At the ML-r²SCAN+rVV10 with HSE06 band edges level, rhombohedral Ba2BiSbO6(10-14) covered by orthorhombic Sr3P4(100) shows a valence-band edge of Sr3P4 above that of Ba2BiSbO6 of 1.25 eV.

According to ML-DFT-r2SCAN, Sr5Fe3Si14Rh (I4/mmm) has a formation energy of -0.31 eV/atom.

According to ML-HSE06 + SOC, Al0.375Ga0.625As/GaAs0.6875Sb0.3125 on GaAs(001) (remark: this method failed a lab check) has a conduction-band edge of GaAs0.6875Sb0.3125 above that of Al0.375Ga0.625As of -0.23 eV.

At the ML-DFT-r2SCAN level, the (101) surface of KGd3O4Br2 (P4/mmm) shows a surface energy γ of 0.58 J m⁻².

At the ML-r²SCAN+rVV10 level, Cs2Li2ThTe4 (P1) (temperature: 300) shows a mean κ_lat at 300 K with no phonon–isotope scattering (r2SCAN phonon BTE) of 0.85 W/m·K.

At the ML-r²SCAN+rVV10 with HSE06 band edges level, fcc Pd(100)/cubic PbSe(100) (remark: this method failed a lab check) shows a φBn of 0.00 eV.

At the ML-r²SCAN and r²SCAN+rVV10 level, Ba2Ca15Mg3S20 (Pm) shows a static dielectric constant κ of 11.8.

According to ML-DFT-r2SCAN, amorphous HfO2 with a crystalline Ir3Cu overlayer, interfacial oxygen 2 nm⁻² (remark: a learned potential made the glass; this method failed a lab check) has a WF_eff of 5.22 eV.